Estimated by a model fitted to DFT

[surrogate HSE06] rhombohedral LaAlO3 in R-3c, B on La's site next to Sr on La's site (remark: shallow levels aren't counted): -1/-3 level relative to the VBM = 4.64 eV
[surrogate HSE06] 4H-SiC in P63mc, substitutional N on the C sublattice paired with a K_i interstitial: binding energy (attraction positive) for N_C(+1) + K_i(+1) + 2 e⁻ → N_C–K_i(0) = 0.43 eV
[surrogate HSE06] α-quartz SiO2, substitutional C on the Si site adjacent to Sc substituting for Si: neutral binding energy = 1.47 eV
[ML-predicted HSE06] SiGe, ordered as zinc blende (the real alloy is random), K in place of one Si atom next to a Ge interstitial (remark: shallow levels aren't counted): +1/0 level relative to the VBM = 0.42 eV
[ML-estimated HSE06] monoclinic ZrO2, Nb in place of one Zr atom paired with a K atom at an interstitial site: binding energy of the pair in charge state +2 = -0.02 eV
[surrogate HSE06] alpha-quartz GeO2 in P3121, beryllium on the germanium site next to substitutional manganese on the germanium sublattice (remark: shallow levels aren't counted): (+1/0) level measured from the valence band maximum = 1.64 eV
[ML-HSE06] sapphire (Al2O3), Cl on O's site next to I on O's site: binding energy of the -2 complex = 0.79 eV
[ML-predicted DFT-HSE06] hexagonal gallium nitride, missing gallium atom adjacent to vanadium in an interstitial position (remark: shallow levels aren't counted): (0/-1) acceptor level above the valence band = 2.46 eV
[ML-estimated r2SCAN] wurtzite AlN, mobile interstitial P in the +1 charge state: kinetic barrier to long-range diffusion = 1.34 eV
[ML-predicted HSE06] Si-I, interstitial beryllium paired with an extra, interstitial copper atom: binding energy evaluated at mid-gap = 0.61 eV
[ML-estimated HSE06] zinc-blende GaP in F-43m, substitutional Y on the Ga site paired with O on the P sublattice at nearest-neighbour distance: binding energy (positive if they attract) (Fermi level at the conduction band's bottom) = 1.12 eV
[estimated HSE06] monoclinic HfO2, empty Hf lattice site in the first coordination shell of substitutional Se on the O site (remark: shallow levels aren't counted): 0/-2 thermodynamic level (from VBM) = 2.63 eV
[estimated HSE06] HfZrO4 in Pc, nearest-neighbor pair of Na substituting for Hf and Al replacing a Hf atom, an ordered alloy (remark: shallow levels aren't counted): -1/-2 level, VBM-referenced = 1.36 eV
[surrogate HSE06] HfSiO4 in I41/amd, complex of Mo substituting for Hf and a N atom occupying an O site: fixed-charge binding energy (q = 0) = 1.33 eV
[ML-estimated HSE06] cubic GaAs, As at a Ga site paired with a Cr interstitial: neutral complex dissociation energy = 0.91 eV
[surrogate HSE06] h-BN in P63/mmc, P_N-O_i complex: binding energy (positive if they attract) (P_N(0) + O_i(-1) → P_N–O_i(-1)) = 2.04 eV